Machine-learning estimates, not calculations

ML-estimated r2SCAN+rVV10 run on NbRh3(100) (Pm-3m)/TaIr3(111) (Pm-3m) junction finished: work per unit area to separate the interface into two free surfaces = 5.4 J m-2
ML-estimated r2SCAN+rVV10 run on Fd-3m YNi2(100) on Fm-3m ScSb(100) finished: work per unit area to separate the interface into two free surfaces = 2 J m-2
ML-estimated r2SCAN+rVV10 run on NbP(101) (I41md)/ErSb(100) (Fm-3m) junction finished: work per unit area to separate the interface into two free surfaces = 1.8 J m-2
ML-estimated r2SCAN+rVV10 run on Pb(100) (Fm-3m)/InP(110) (F-43m) junction (remark: this method failed a lab check: work of separation) finished: work per unit area to separate the interface into two free surfaces = 0.7 J m-2
ML-estimated r2SCAN+rVV10 run on Cmcm ZrSi(010) on F-43m CuI(100) (remark: this method failed a lab check: work of separation) finished: work per unit area to separate the interface into two free surfaces = 0.8 J m-2
ML-estimated r2SCAN+rVV10 run on I4/mmm ZrH2(101) on R-3 MgTiO3(0001) (remark: this method failed a lab check: work of separation) finished: work per unit area to separate the interface into two free surfaces = 0.8 J m-2
ML-estimated r2SCAN+rVV10 run on YAg(111) (Pm-3m)/W(111) (Im-3m) junction finished: work per unit area to separate the interface into two free surfaces = 3.3 J m-2
ML-estimated r2SCAN+rVV10 run on Th(111) (Fm-3m)/BaGeF6(11-20) (R-3m) junction (remark: this method failed a lab check: work of separation) finished: work per unit area to separate the interface into two free surfaces = 1.1 J m-2